Machine-learning estimates (not first-principles results).

[ML-BEEF-vdW, on RPBE's structures] Zr₂RuAg [P4/mmm, no. 123], (001) surface: E_ads(O) from BEEF-vdW = -2.67 eV
[an ML model of the study of adsorption in HSE06+D4 (starting from r2SCAN's structures)] TaCrC [P4/mmm], (001) surface: energy of adsorption of sulfur from D4-corrected HSE06 = -2.09 eV
[an ML model of the study of adsorption in HSE06+D4 (starting from r2SCAN's structures)] Co2Pd3 [R-3m], (0001) surface: energy of adsorption of hydrogen from D4-corrected HSE06 = -0.38 eV
[an ML model of the study of adsorption in HSE06+D4 (starting from r2SCAN's structures)] Co₄Ga [I4/m, no. 87], (121) surface: energy of adsorption of hydrogen from D4-corrected HSE06 = -0.78 eV
[ML-RPBE] Sr₃CuO₄ [Pm3̄m, no. 221], (100) surface: DFT-RPBE adsorption energy E_ads of Cl = -0.59 eV
[ML-RPBE] Ir₂Cu₃Si [Fd3̄m, no. 227], (100) surface: CH₃ adsorption energy (RPBE) = 0.60 eV
[ML-RPBE] SrCo₆Al₄ [P6̄m2, no. 187], (202̄1) surface: DFT-RPBE adsorption energy E_ads of O = -1.45 eV
[ML-RPBE] BaY₂Mg₂C₃ [P4/mmm, no. 123], (211) surface: DFT-RPBE adsorption energy E_ads of S = -2.82 eV